Output of a DFT surrogate for materials that may not exist (not calculations):

ML-r2SCAN+rVV10 run on amorphous In66W20Se14 oxide (remark: a learned potential made the glass) finished: density = 6.54 g/cm³
ML-r2SCAN+rVV10 run on a-Al0.67Si0.18Ca0.15O1.515 (remark: a learned potential made the glass) finished: density = 2.91 g/cm³
ML-r2SCAN+rVV10 run on a-Ta0.4Ti0.4Zr0.2O2.2 (remark: a learned potential made the glass) finished: density = 6.00 g/cm³
ML-r2SCAN+rVV10 run on amorphous Sb44Ga16Si40 (remark: a learned potential made the glass) finished: density = 4.91 g/cm³
ML-r2SCAN+rVV10 run on amorphous Te50Zn28Ga22 oxide (remark: a learned potential made the glass) finished: density = 5.40 g/cm³
ML-r2SCAN+rVV10 run on amorphous Si48Ta27Cu25 oxide (remark: a learned potential made the glass) finished: density = 4.49 g/cm³
ML-DFT (r2SCAN) run on a-Zr0.11W0.03P0.11N0.75 (remark: a learned potential made the glass) finished: density = 4.41 g/cm³
ML-DFT (r2SCAN) run on a-Co0.46B0.35C0.19 (remark: a learned potential made the glass) finished: density = 6.97 g/cm³
ML-r2SCAN+rVV10 run on a-Ge0.27As0.29Te0.44 (remark: a learned potential made the glass) finished: density = 5.23 g/cm³
ML-r2SCAN+rVV10 run on a-Ti0.53Si0.29W0.18O2.18 (remark: a learned potential made the glass) finished: density = 3.79 g/cm³
ML-r2SCAN+rVV10 run on amorphous La oxynitride with 60% N (remark: a learned potential made the glass) finished: density = 6.04 g/cm³
ML-r2SCAN+rVV10 run on a-Sc0.49In0.23Al0.15Zr0.13O1.565 (remark: a learned potential made the glass) finished: density = 4.71 g/cm³
ML-r2SCAN+rVV10 run on a-Sn0.66In0.13Te0.21 (remark: a learned potential made the glass) finished: density = 6.08 g/cm³
ML-r2SCAN+rVV10 run on a-Ta0.51Y0.28Al0.12La0.09O2.01 (remark: a learned potential made the glass) finished: density = 6.81 g/cm³
ML-r2SCAN+rVV10 run on a-Ta0.63La0.27Hf0.1O2.18 (remark: a learned potential made the glass) finished: density = 7.60 g/cm³
ML-r2SCAN+rVV10 run on amorphous Bi51Ti36Ge13 oxide (remark: a learned potential made the glass) finished: density = 6.76 g/cm³
ML-r2SCAN+rVV10 run on a-Ti0.81Li0.19O1.715 (remark: a learned potential made the glass) finished: density = 3.75 g/cm³
ML-r2SCAN+rVV10 run on amorphous Ge11Te46S43 (remark: a learned potential made the glass) finished: density = 4.27 g/cm³
ML-r2SCAN+rVV10 run on a-Pb0.52Mg0.48O (remark: a learned potential made the glass) finished: density = 6.60 g/cm³
ML-r2SCAN+rVV10 run on amorphous Y44As27Ge23Zr6 oxide (remark: a learned potential made the glass) finished: density = 4.86 g/cm³
ML-r2SCAN+rVV10 run on a-La0.14Si0.31As0.3Se0.25 (remark: a learned potential made the glass) finished: density = 4.48 g/cm³
ML-r2SCAN+rVV10 run on a-Ge0.65Al0.26B0.09O1.825 (remark: a learned potential made the glass) finished: density = 3.52 g/cm³
ML-r2SCAN+rVV10 run on amorphous Ta63Lu37 oxide (remark: a learned potential made the glass) finished: density = 8.35 g/cm³
ML-DFT (r2SCAN) run on a-Co0.09B0.1P0.81 (remark: a learned potential made the glass) finished: density = 3.60 g/cm³